Estimates from a network trained on simulations for possibly hypothetical materials (not first-principles results):

With ML-r2SCAN, we obtain for amorphous Zn62Zr38 oxide (remark: a learned potential made the glass) a zero-frequency dielectric constant of 18.2. Calculations on melt-quenched amorphous niobium hafnium tantalum oxide (Nb0.54Hf0.33Ta0.13O2.335) with ML-r2SCAN (remark: a learned potential made the glass) yield a zero-frequency dielectric constant of 19.9. With ML-r2SCAN, we obtain for amorphous Ga67As19Ti9Ge5 oxide (remark: a learned potential made the glass) a zero-frequency dielectric constant of 11.1. Calculations on melt-quenched amorphous tin gallium phosphorus oxide (Sn0.42Ga0.34P0.24O1.95) with ML-r2SCAN (remark: a learned potential made the glass) yield a zero-frequency dielectric constant of 10.4. With ML-r2SCAN, we obtain for amorphous Ga49Sn44Ge7 oxide (remark: a learned potential made the glass) a zero-frequency dielectric constant of 13.0. Calculations on melt-quenched amorphous Ta-Y-O (cation ratio Ta:Y = 80:20) with ML-r2SCAN (remark: a learned potential made the glass) yield a zero-frequency dielectric constant of 18.6. Calculations on melt-quenched amorphous Y32.8Te7.7O49.4N10.1 with ML-r2SCAN (remark: a learned potential made the glass) yield a zero-frequency dielectric constant of 19.7. Calculations on amorphous H46Si14Co22N18 at 1.831 g/cm³ with ML-r2SCAN (remark: a learned potential made the glass) yield a zero-frequency dielectric constant of 8.3. Calculations on melt-quenched amorphous indium tin magnesium oxide (In0.5Sn0.35Mg0.15O1.6) with ML-r2SCAN (remark: a learned potential made the glass) yield a zero-frequency dielectric constant of 15.1. With ML-r2SCAN, we obtain for amorphous Si58Bi23Hf19 oxide (remark: a learned potential made the glass) a zero-frequency dielectric constant of 9.1. With ML-r2SCAN, we obtain for amorphous Cu70B20In10 oxide (remark: a learned potential made the glass) a zero-frequency dielectric constant of 11.8. Calculations on melt-quenched amorphous silicon titanium strontium oxide (Si0.61Ti0.22Sr0.17O1.83) with ML-r2SCAN (remark: a learned potential made the glass) yield a zero-frequency dielectric constant of 8.0. With ML-r2SCAN, we obtain for melt-quenched amorphous Se-Ge-Sn (27 at.% Ge and 17 at.% Sn, balance Se) (remark: a learned potential made the glass) a zero-frequency dielectric constant of 22.3. Calculations on melt-quenched amorphous Ta-Hf-Ti-Zr-O (cation ratio Ta:Hf:Ti:Zr = 79:8:6:7) with ML-r2SCAN (remark: a learned potential made the glass) yield a zero-frequency dielectric constant of 19.5. Calculations on melt-quenched amorphous Ga-Si-O (cation ratio Ga:Si = 89:11) with ML-r2SCAN (remark: a learned potential made the glass) yield a zero-frequency dielectric constant of 10.2. With ML-r2SCAN, we obtain for melt-quenched amorphous indium gallium silicon oxide (In0.59Ga0.26Si0.15O1.575) (remark: a learned potential made the glass) a zero-frequency dielectric constant of 12.9. Calculations on melt-quenched amorphous zirconium tantalum oxide (Zr0.56Ta0.44O2.22) with ML-r2SCAN (remark: a learned potential made the glass) yield a zero-frequency dielectric constant of 21.7. Calculations on amorphous Si55Hf45 oxide with ML-r2SCAN (remark: a learned potential made the glass) yield a zero-frequency dielectric constant of 8.3. With ML-r2SCAN, we obtain for amorphous Ge24Y76 (remark: a learned potential made the glass) a zero-frequency dielectric constant of 17.6. With ML-r2SCAN, we obtain for melt-quenched amorphous boron silicon barium oxide (B0.67Si0.19Ba0.14O1.525) (remark: a learned potential made the glass) a zero-frequency dielectric constant of 5.67. With ML-r2SCAN, we obtain for melt-quenched amorphous silicon titanium calcium aluminum oxide (Si0.51Ti0.22Ca0.19Al0.08O1.77) (remark: a learned potential made the glass) a zero-frequency dielectric constant of 8.5. With ML-r2SCAN, we obtain for melt-quenched amorphous lanthanum hafnium yttrium oxide (La0.57Hf0.31Y0.12O1.655) (remark: a learned potential made the glass) a zero-frequency dielectric constant of 23.1. With ML-r2SCAN, we obtain for amorphous Al48Y45Zr7 oxide (remark: a learned potential made the glass) a zero-frequency dielectric constant of 14.2. Calculations on melt-quenched amorphous aluminum tantalum oxide (Al0.64Ta0.36O1.86) with ML-r2SCAN (remark: a learned potential made the glass) yield a zero-frequency dielectric constant of 11.6. Calculations on melt-quenched amorphous tin tantalum hafnium oxide (Sn0.49Ta0.38Hf0.13O2.19) with ML-r2SCAN (remark: a learned potential made the glass) yield a zero-frequency dielectric constant of 16.2. With ML-r2SCAN, we obtain for melt-quenched amorphous S-Se-Si (34 at.% Se and 14 at.% Si, balance S) (remark: a learned potential made the glass) a zero-frequency dielectric constant of 5.40. With ML-r2SCAN, we obtain for melt-quenched amorphous Te-Sb-P (31 at.% Sb and 17 at.% P, balance Te) (remark: a learned potential made the glass) a zero-frequency dielectric constant of 41.7. With ML-r2SCAN, we obtain for melt-quenched amorphous titanium yttrium oxide (Ti0.68Y0.32O1.84) (remark: a learned potential made the glass) a zero-frequency dielectric constant of 26.5. With ML-r2SCAN, we obtain for melt-quenched amorphous Hf29.4Si6.4O49.4N14.8 (remark: a learned potential made the glass) a zero-frequency dielectric constant of 18.3. Calculations on melt-quenched amorphous silicon tantalum zirconium yttrium oxide (Si0.38Ta0.36Zr0.13Y0.13O2.115) with ML-r2SCAN (remark: a learned potential made the glass) yield a zero-frequency dielectric constant of 11.5. Calculations on melt-quenched amorphous Si-Se-Sb (42 at.% Se and 11 at.% Sb, balance Si) with ML-r2SCAN (remark: a learned potential made the glass) yield a zero-frequency dielectric constant of 10.2. With ML-r2SCAN, we obtain for melt-quenched amorphous SiC0.786 (2.481 g/cc) (remark: a learned potential made the glass) a zero-frequency dielectric constant of 14.2.